Estimates for ideal, clean interfaces

crystal; method; remark; work of separation [J/m²]
I-42d ZnCN2(110)/Fm-3m NaCl(110) interface; ML-predicted r2SCAN+rVV10; -; 0.47
I4/mmm Gd2BiO2(001)/P-6m2 ZrTe(11-20) interface; ML-predicted r2SCAN+rVV10; -; 1.79
Tl(0001) on top of Sn-terminated Zr2SnC(0001); ML-predicted r2SCAN+rVV10; this method has passed no lab check, and failed one on pairs that react; 1.37
Fd-3m ZrW2(110)/Pm-3m TaIr3(100) interface; ML-predicted r2SCAN+rVV10; -; 5.47
Pm-3m ZrRu(100) on R-3c Ga2O3(10-11); ML-predicted r2SCAN+rVV10; this method failed a lab check: work of separation; 3.56
Pnma NiSi(001)/Fm-3m ThP(100) interface; ML-predicted r2SCAN+rVV10; -; 2.09
P63/mcm Ti5Si3(10-10)/Fd-3m Bi2Ir2O7(110) interface; ML-predicted r2SCAN+rVV10; -; 5.56
Fm-3m AgBr(100)/Pn-3m Cu2O(110) interface; ML-predicted r2SCAN+rVV10; -; 1.13
Fm-3m MgO(100)/Pm-3m ScF3(100) interface; ML-predicted r2SCAN+rVV10; -; 0.39
Pm-3m PrHg(111)/Fd-3m Ge(100) interface; ML-predicted r2SCAN+rVV10; this method failed a lab check: work of separation; 2.28
P63/mmc Tm(0001)/R-3m RbYS2(0001) interface; ML-predicted r2SCAN+rVV10; this method failed a lab check: work of separation; 0.28
Ni(001) on top of Pd2Si(10−11); ML-predicted r2SCAN+rVV10; this method has passed no lab check, and failed one on pairs that react; 3.45